Values estimated by a neural network for possibly hypothetical materials:

When As2Ho3Se (Immm) is calculated with ML-r2SCAN, the phonon-limited resistivity at 300 K is 17 μΩ cm. When As2GaRu3 (P212121) is calculated with ML-PBEsol + spin-orbit coupling, the phonon-limited resistivity at 300 K is 106 μΩ cm. When AlB2Co5Hf2 (P4/mbm) is calculated with ML-r2SCAN, the phonon-limited resistivity at 300 K is 24 μΩ cm. When Os3Sc17Te8Th9 (Immm) is calculated with ML-PBEsol, the phonon-limited resistivity at 300 K is 147 μΩ cm. We ran ML-PBEsol + spin-orbit coupling on Ge6In5Na10 (I41/amd) and found that its phonon-limited resistivity at 300 K is 98 μΩ cm. When CoGe2LaMn (I-4m2) is calculated with ML-PBEsol, the phonon-limited resistivity at 300 K is 70 μΩ cm. We ran ML-r2SCAN on Fe3IrRhRu (P-3m1) and found that its phonon-limited resistivity at 300 K is 15 μΩ cm. When Fe8Rh (I4/mmm) is calculated with ML-PBEsol, the phonon-limited resistivity at 300 K is 9 μΩ cm. We ran ML-PBEsol on TiZn6Zr2 (P6/mmm) and found that its phonon-limited resistivity at 300 K is 42 μΩ cm. We ran ML-PBEsol on Eu2LaLiSi4W (P4/nmm) and found that its phonon-limited resistivity at 300 K is 88 μΩ cm. We ran ML-r2SCAN on Ge4Y5 (Cmce) and found that its phonon-limited resistivity at 300 K is 100 μΩ cm. We ran ML-r2SCAN on AlAu3Re3 (P-3m1) and found that its phonon-limited resistivity at 300 K is 26 μΩ cm.